Crystal & Space group & Method & Remark & Estimated band gap [eV] \\
\hline
K2Sc3Te6Mo3 & P2, monoclinic & ML-HSE06 & - & 0.12 \\
RbC4H4O5N2SeF·H2O & P-1, triclinic & ML-GW (G0W0@r2SCAN) & - & 7.33 \\
Rb3MgTlCr2Ru2O14 & P-3m1, trigonal & ML-HSE06 & - & 1.96 \\
Co2Ni4SnSbAs4 & Imm2 & ML-HSE06 & - & 0.00 \\
In2HgTe4WS4 & P4nc, tetragonal & ML-evGW0 & - & 1.10 \\
In6Ga3Po8Te4Br3 & P-4m2, tetragonal & ML-HSE06 & - & 0.90 \\
Na6Pr3Pd3RuCl18 & P3, trigonal & ML-HSE06 & 4f levels left out & 1.73 \\
MgAl2TeSe3 & P1, triclinic & ML-HSE06 & - & 3.27 \\
SrWOBr4 & C2/m & ML-HSE06 & - & 1.14 \\
Ca9Fe2Sb6RhO18 & P1, triclinic & ML-HSE06 & - & 1.07 \\
Ga7Ag3Hg6Te22 & Pc, monoclinic & ML-HSE06 & - & 1.06 \\
Ag3TaTe2S2 & Cmm2, orthorhombic & ML-HSEsol & - & 2.01 \\
lanthanum dioxymonocyanamide & P-3m1, trigonal & ML-DD-r2SCANH & - & 6.03 \\
CsHoCoSe3 & P-421m, tetragonal & ML-HSEsol & 4f levels left out & 2.19 \\
C12H10K2N4O10 & P21/m, monoclinic & ML-HSE06 & - & 3.30 \\
potassium nonachlorodimolybdate(III) & P63/m, hexagonal & ML-HSE06 & - & 3.46 \\